| Compound | Symmetry | Case | Theory | Remark | Result |
|---|---|---|---|---|---|
| GaN–Zn$_{0.9}$Zr$_{0.1}$O$_{1.1}$ interface | - | - | ML-r2SCAN with hybrid band edges | a learned potential made the glass; this method failed a lab check | electron barrier -0.4 eV |
| Sr6Hf3Zn5InAgS19 | Pm | (001) surface | ML-r2SCAN+D4 | - | ionization energy 5.7 eV |
| monolayer h-BN on Co(0001) | - | - | ML-r2SCAN+rVV10 with HSE06 band edges | this method failed a lab check | electron barrier 2.1 eV |
| Au$_{4}$Pt(1 2 1) surface | I4/m | - | ML-r2SCAN meta-GGA | - | adsorption energy of H by r2SCAN -0.4 eV |
| GaI | P6$_{3}$/mmc | temperature: 300 K | ML-r2SCAN+rVV10 | - | isotopically pure lattice thermal conductivity 1.1 W/(m K) |
| Re(0001) on ZnTiO3(10−14) (ilmenite structure) | - | - | ML-r2SCAN+rVV10 with HSE06 band edges | - | electron barrier 1.4 eV |
| Ni2PdPt2 | C2/m | - | ML-r2SCAN meta-GGA | - | shear modulus 80 GPa |
| Sc$_{8}$La$_{8}$SbAsS$_{20}$Br$_{2}$ | P1 | - | ML-r2SCAN meta-GGA | - | shear modulus 35 GPa |
| Cd$_{2}$SeTe(110)/TiB$_{2}$ interface | - | - | ML-r2SCAN meta-GGA | - | interface energy 2.1 J/m² |
| Sn2As5 | C2/m | O on As's site | ML-HSE06 hybrid DFT | further charges may be stable | transition level above valence band (0/-1) 0.3 eV |
| Si(110) covered by zinc-blende BN(110) | - | - | ML-r2SCAN+rVV10 with HSE06 band edges | - | valence offset (film less substrate) -2.5 eV |
| MoSi$_{2}$(110)–HfS$_{2}$ monolayer interface | - | - | ML-r2SCAN+rVV10 | - | unrelaxed work of separation 0.8 J/m² |
| Cu$_{3}$NbS$_{4}$(110)/Cu(111) | - | - | ML-r2SCAN+rVV10 | this method failed a lab check | work of separation 1.5 J/m² |
| non-crystalline Al$_{2}$O$_{3}$-SnO$_{2}$ (27.6 mol% SnO$_{2}$, balance Al$_{2}$O$_{3}$) | - | - | ML-r2SCAN meta-GGA | a learned potential made the glass | static dielectric constant 10 |
| non-crystalline ZrO$_{2}$-Ta$_{2}$O$_{5}$-TiO$_{2}$-La$_{2}$O$_{3}$ (33.1 mol% TiO$_{2}$, 17.8 mol% Ta$_{2}$O$_{5}$ and 9.6 mol% La$_{2}$O$_{3}$, balance ZrO$_{2}$) | - | - | ML-r2SCAN with HSE06's shift | a learned potential made the glass; this method failed a lab check | estimated Tauc gap 4.5 eV |
| MgGe$_{2}$O$_{5}$ | P$\bar{1}$ | $\mathrm{N_{O}}$ defect, under the most favorable growth conditions for the defect | ML-r2SCAN with HSE06 band edges | further charges may be stable | formation energy with Fermi level in mid gap 2.7 eV |
| Mo$_{3}$Te$_{4}$(11$\bar{2}$0) on zinc-blende BN(110) | - | - | ML-r2SCAN+rVV10 with HSE06 band edges | this method failed a lab check | electron barrier 3.2 eV |
| Ca2ZnGa | Pmc21 | - | ML-r2SCAN meta-GGA | - | estimated band gap 0.0 eV |
| Ni3Ta on amorphous SiO2 | - | - | ML-r2SCAN meta-GGA | a learned potential made the glass; this method failed a lab check | effective work function 4.3 eV |
| InAsP (P fraction 0.75)/Cd$_{0.875}$Mg$_{0.125}$S$_{0.8125}$Te$_{0.1875}$ heterojunction grown on GaAs(001) | - | - | ML-HSE06 with spin–orbit coupling | this method failed a lab check | electron barrier from the first layer into the second -0.1 eV |
| fcc Cu | - | isolated Fe solute atom | ML-r2SCAN meta-GGA | - | heat of solution from its element 0.7 eV |
| Cs2SnI3Cl | Immm | - | ML-r2SCAN+rVV10 | - | electron effective mass 0.23 electron masses |
| W$_{8}$Mg$_{7}$CaO$_{32}$(0 0 1) surface | I4$_{1}$/amd | - | ML-r2SCAN meta-GGA | - | surface energy 0.7 J/m² |
| Eu(AsH3)2Cl2 | C2/m | - | ML-r2SCAN+rVV10 | - | electron effective mass 0.6 electron masses |